Output of a DFT surrogate for possibly hypothetical materials (not calculations).

| Compound | Symmetry | Theory | Modulus of rigidity (G) [GPa] |
|---|---|---|---|
| NbGaCoAsP | C2/m | ML-r²SCAN | 80 |
| La₂SnBi₆ | C2/m, no. 12 | ML-r²SCAN+rVV10 | 19 |
| Ga5TiO4 | P21/c | ML-r²SCAN | 36 |
| P3Pt11W3Au9 | C2/m | ML-r²SCAN | 45 |
| RaLa₁₂S₆(S₂)₇ | I4/mmm, no. 139 | ML-r²SCAN | 30 |
| Sr₃In₂P₄ | C2/c, no. 15 | ML-r²SCAN+U | 28 |
| RbYPt₄ | R3̄m, no. 166 | ML-r²SCAN | 45 |
| Mn₂VS₃ | P6̄m2, no. 187 | ML-r²SCAN+rVV10 | 45 |
| Zr₄ScSbCN | Pm, no. 6 | ML-r²SCAN | 79 |
| Nb14In3Ag6Ge5 | P4/mmm | ML-r²SCAN | 51 |
| YPd₅In₂ | I4/mmm, no. 139 | ML-PBEsol | 55 |
| Hf₂TiS₆ | C2/m, no. 12 | ML-r²SCAN+rVV10 | 26 |
| BeZn₁₅ | P6̄m2, no. 187 | ML-r²SCAN+rVV10 | 48 |
| Sc₂Ni₉Al | P4/mmm, no. 123 | ML-r²SCAN | 83 |
| LiMgZnBC₂ | Pmma, no. 51 | ML-r²SCAN | 76 |
| Cr₄MoAlC₂ | P6̄m2, no. 187 | ML-r²SCAN | 132 |